Approximate values from a learned model for known or invented materials (not first-principles results):

[ML-r²SCAN] SrMg3Ir2 [P6/mmm], Ir and Sr on each other's sites, charge: 0: formation energy of a pair of neighbouring anti-site defects = 3.97 eV
[ML-r²SCAN] Sr2Mg2Zn15 [R-3m], Mg and Sr on each other's sites, charge: 0: formation energy of a pair of neighbouring anti-site defects = 1.00 eV
[ML-r2SCAN+U] Co8TeO10 [I-4m2], oxygen–tellurium anti-site defect pair, charge: 0: formation energy of a pair of neighbouring anti-site defects = 6.51 eV
[ML-r²SCAN] Cu5Sn2Te7 [C2], copper–tin anti-site defect pair, charge: 0: formation energy of a pair of neighbouring anti-site defects = 0.90 eV
[ML-r²SCAN] Y2Zr5Ir3 [Cmc21], iridium–zirconium anti-site defect pair, charge: 0: formation energy of a pair of neighbouring anti-site defects = 2.53 eV
[ML-r2SCAN+U] CdSnO2 [R-3m], cadmium–tin anti-site defect pair, charge: 0: formation energy of a pair of neighbouring anti-site defects = 0.04 eV
[ML-r²SCAN] ScMnFeB2 [I-4m2], manganese–scandium anti-site defect pair, charge: 0: formation energy of a pair of neighbouring anti-site defects = 2.88 eV
[ML-r²SCAN] Tb5As4Te [Immm], arsenic–tellurium anti-site defect pair, charge: 0: formation energy of a pair of neighbouring anti-site defects = -0.10 eV
[ML-r²SCAN] SrCuPdO3 [Pna21], Cu and Sr on each other's sites, charge: 0: formation energy of a pair of neighbouring anti-site defects = 2.46 eV
[ML-r2SCAN+rVV10] YAg3Sc2S6 [C2/m], scandium–yttrium anti-site defect pair, charge: 0: formation energy of a pair of neighbouring anti-site defects = -0.11 eV
[ML-r2SCAN+U] NdCoO3 [Pnma], neodymium–cobalt anti-site defect pair, charge: 0: formation energy of a pair of neighbouring anti-site defects = 4.48 eV
[ML-r²SCAN] YScPt2Ga4 [Amm2], gallium–platinum anti-site defect pair, charge: 0: formation energy of a pair of neighbouring anti-site defects = 1.01 eV
[ML-r2SCAN+U] CaV4Te8 [P-1], calcium–vanadium anti-site defect pair, charge: 0: formation energy of a pair of neighbouring anti-site defects = 1.09 eV
[ML-r²SCAN] YNiRh3C4 [P42/nmc], carbon–rhodium anti-site defect pair, charge: 0: formation energy of a pair of neighbouring anti-site defects = 3.06 eV
[ML-r²SCAN] Na3VO3Se [R3c], selenium–sodium anti-site defect pair, charge: 0: formation energy of a pair of neighbouring anti-site defects = 3.52 eV
[ML-r²SCAN] Hf3Mg12Sc2In2Cu4 [P2/m], magnesium–hafnium anti-site defect pair, charge: 0: formation energy of a pair of neighbouring anti-site defects = 0.39 eV
[ML-r²SCAN] SrAu2Si2 [P-62m], Au and Si on each other's sites, charge: 0: formation energy of a pair of neighbouring anti-site defects = 0.49 eV
[ML-r²SCAN] Hf3CuTcRh [R3], rhodium–copper anti-site defect pair, charge: 0: formation energy of a pair of neighbouring anti-site defects = 0.05 eV
[ML-r²SCAN] RhGa3 [Fm-3m], rhodium–gallium anti-site defect pair, charge: 0: formation energy of a pair of neighbouring anti-site defects = 1.08 eV
[ML-r²SCAN] ZrGe2 [Cmcm], Ge and Zr on each other's sites, charge: 0: formation energy of a pair of neighbouring anti-site defects = 3.40 eV
[ML-r²SCAN] Cu4MoO5 [C2/m], copper–molybdenum anti-site defect pair, charge: 0: formation energy of a pair of neighbouring anti-site defects = 2.35 eV
[ML-r²SCAN] Zr2PdGe [P21/m], Pd and Ge on each other's sites, charge: 0: formation energy of a pair of neighbouring anti-site defects = 0.61 eV
[ML-r²SCAN] SrNiGa [P213], Ni and Ga on each other's sites, charge: 0: formation energy of a pair of neighbouring anti-site defects = 1.13 eV
[ML-r²SCAN] Rh3PdSi4 [P21/m], rhodium–palladium anti-site defect pair, charge: 0: formation energy of a pair of neighbouring anti-site defects = 0.15 eV
[ML-r²SCAN] SrBi4O7 [R-3], Sr and Bi on each other's sites, charge: 0: formation energy of a pair of neighbouring anti-site defects = 0.76 eV
[ML-r²SCAN] TaSc2 [Fd-3m], tantalum–scandium anti-site defect pair, charge: 0: formation energy of a pair of neighbouring anti-site defects = 0.92 eV
[ML-r²SCAN] Heusler YPd2In, indium–yttrium anti-site defect pair, charge: 0: formation energy of a pair of neighbouring anti-site defects = 1.18 eV
[ML-r2SCAN+rVV10] PdS2 [P63/mmc], palladium–sulfur anti-site defect pair, charge: 0: formation energy of a pair of neighbouring anti-site defects = 2.49 eV
[ML-r²SCAN] La3IrGa3 [Pmma], iridium–gallium anti-site defect pair, charge: 0: formation energy of a pair of neighbouring anti-site defects = 0.72 eV
[ML-r2SCAN+rVV10] Cu2MgSnTe4 [I-42m], magnesium–copper anti-site defect pair, charge: 0: formation energy of a pair of neighbouring anti-site defects = 0.17 eV
[ML-r²SCAN] EuVGe [P63/mmc], europium–vanadium anti-site defect pair, charge: 0: formation energy of a pair of neighbouring anti-site defects = 2.71 eV
[ML-r²SCAN] V2O5 [P-62m], oxygen–vanadium anti-site defect pair, charge: 0: formation energy of a pair of neighbouring anti-site defects = 5.23 eV